Estimated by a model fitted to DFT

When the As-Cu pair (As$_{Hf}$–Cu$_{i}$) in baddeleyite-type hafnium oxide is calculated with surrogate HSE06, the association energy (As$_{Hf}$[+] + Cu$_{i}$[+] ⇌ (As$_{Hf}$-Cu$_{i}$)[2+], > 0 is attractive) is 0.39 eV.
When the S-Cr pair (S$_{C}$–Cr$_{i}$) in 4H-silicon carbide is calculated with surrogate HSE06, the association energy (Fermi level in the middle of the gap, > 0 is attractive) is -0.61 eV.
We ran surrogate HSE06 on the Ag-Hf pair (Ag$_{Al}$–Hf$_{Al}$) in sapphire (alumina) and found that its association energy (Ag$_{Al}$[0] + Hf$_{Al}$[+] ⇌ (Ag$_{Al}$-Hf$_{Al}$)[+], > 0 is attractive) is 0.48 eV.
We ran estimated HSE06 on the Sb-Cu pair (Sb$_{Si}$–Cu$_{i}$) in c-silicon and found that its association energy (neutral defects, > 0 is attractive) is 0.25 eV.
We ran ML-HSE06 on the Mg-F pair (Mg$_{Zr}$–F$_{i}$) in HZO [Pc, No. 7] (ordered alloy structure) and found that its association energy (neutral defects, > 0 is attractive) is 0.65 eV.
We ran estimated HSE06 on F on N's site next to Sr on Ga's site in wurtzite GaN [P63mc] and found that its association energy (Fermi level at the valence band maximum, > 0 is attractive) is 1.11 eV.
When the Ge-I pair (Ge$_{Al}$–I$_{N}$) in w-aluminum nitride is calculated with surrogate HSE06, the association energy (Ge$_{Al}$[+] + I$_{N}$[2+] ⇌ (Ge$_{Al}$-I$_{N}$)[3+], > 0 is attractive) is -1.26 eV.
When the As-Lu pair (As$_{Zr}$–Lu$_{Zr}$) in monoclinic zirconia [P2$_1$/c, No. 14] is calculated with surrogate HSE06, the association energy (As$_{Zr}$[+] + Lu$_{Zr}$[-] ⇌ (As$_{Zr}$-Lu$_{Zr}$)[0], > 0 is attractive) is 0.42 eV.
When the Nb-Zn pair (Nb$_{Ga}$–Zn$_{Ga}$) in cubic gallium arsenide is calculated with ML-HSE06, the association energy (Fermi level in the middle of the gap, > 0 is attractive) is 0.34 eV.